Machine-learning estimates, not calculations

ML-predicted r2SCAN run on TiO2 (I41/amd), phosphorus hopping via vacancies, anatase, on O's site, paired with a vacancy of O, charge +1 finished: diffusion barrier = 2.1 eV
ML-predicted r2SCAN run on bixbyite In2O3, Nb atom at an interstitial site in the +2 charge state finished: energy barrier for diffusion (excluding formation) = 1.87 eV
estimated r2SCAN run on ZnO (P63mc), interstitial Fe atom carrying total charge 0, wurtzite finished: migration barrier = 0.71 eV
estimated r2SCAN run on TaN (P-6m2), Pt migration by the vacancy mechanism, WC-type, on N's site, paired with a vacancy of N finished: migration barrier = 4.9 eV
ML-predicted r2SCAN run on Si3N4 (P63/m), migration of interstitial Lu, β-phase, charge +3 finished: kinetic barrier to long-range diffusion = 0.56 eV
ML-r2SCAN run on ZnS, mobile interstitial Hf, q = +2, zinc-blende finished: migration energy = 1.2 eV
surrogate r2SCAN run on ZrSiO4 (I41/amd), Br on the O site paired with a O vacancy [+3], zircon-type finished: migration barrier = 2.69 eV
ML-r2SCAN run on ZnSe (F-43m), Be migration by the vacancy mechanism, zinc-blende, on Zn's site, paired with a vacancy of Zn, charge -2 finished: diffusion barrier = 1.49 eV
ML-predicted r2SCAN run on ZnTe (F-43m), vacancy-mediated Hf diffusion, zinc-blende, on Zn's site, paired with a vacancy of Zn, charge -2 finished: kinetic barrier to long-range diffusion = 1.46 eV
ML-estimated r2SCAN run on HfO2, Bi_int [+5], monoclinic finished: energy barrier for diffusion (excluding formation) = 2.46 eV
estimated r2SCAN run on BeO (P63mc), Ga migration by the vacancy mechanism, wurtzite, on Be's site, paired with a vacancy of Be, charge -1 finished: hopping barrier for long-range diffusion = 2.05 eV
surrogate r2SCAN run on Pt (Fm-3m), vacancy-mediated Ge_Pt (V_Pt partner), fcc finished: migration barrier = 0.98 eV
ML-estimated r2SCAN run on CaF2, Cl_F + V_F complex carrying total charge -1, fluorite-type finished: diffusion barrier = 2.91 eV
surrogate r2SCAN run on C (Fd-3m), interstitially diffusing Cr with charge +1, diamond-cubic finished: migration energy = 1.96 eV
ML-r2SCAN run on InGaZnO4 (P2/m), H(i) with charge -1, ordered crystalline finished: hopping barrier for long-range diffusion = 0.89 eV
ML-r2SCAN run on GaSb (F-43m), Si migration by the vacancy mechanism, zinc-blende, on Ga's site, paired with a vacancy of Ga, charge +1 finished: kinetic barrier to long-range diffusion = 1.82 eV